Surrogate-model predictions

Within ML-r²SCAN+rVV10, Fd-3m ZrW2(111) on Pbcn Mo2C(010) is found to have an interface separation energy of 5.42 J/m².

Within ML-r²SCAN+rVV10, Fm-3m CoO(100) on F-43m AlAs(100) is found to have an interface separation energy of 1.43 J/m².

P63/mmc YCuO2(11-22)/I4/mmm Ba2ZnN2(001) was studied in ML-r²SCAN+rVV10, where its interface separation energy equals 1.54 J/m².

Within ML-r²SCAN+rVV10, Pna21 MgGeN2(100) on Pna21 CdP2(010) is found to have an interface separation energy of 0.92 J/m².